Machine-learning estimates, not calculations

ML-estimated r²SCAN+rVV10 gives MnPt(001)/InS(100) (remark: this method failed a lab check: work of separation) an interface separation energy of 2.38 J/m2. ML-estimated r²SCAN+rVV10 gives Fd-3m YRh2(100) on Pna21 CdP2(100) (remark: this method failed a lab check: work of separation) an interface separation energy of 2.5 J/m2. ML-estimated r²SCAN+rVV10 predicts that Pm-3m NbO(100) on P63/mmc Zr(10-10) has an interface separation energy of 3.4 J/m2. ML-estimated r²SCAN+rVV10 gives HoHg(111)/HfPdSn(100) (remark: this method failed a lab check: work of separation) an interface separation energy of 2.58 J/m2.